# Predictions of a model fitted to DFT (not calculations)

When Sr2TeS (space group P-4m2) is calculated with ML-DFT (r2SCAN), the ε_elec from r2SCAN is 4.2.
When rhombohedral GaLuO3 (space group R-3, #148) is calculated with ML-DFT (r2SCAN), the ε_elec from r2SCAN is 4.0.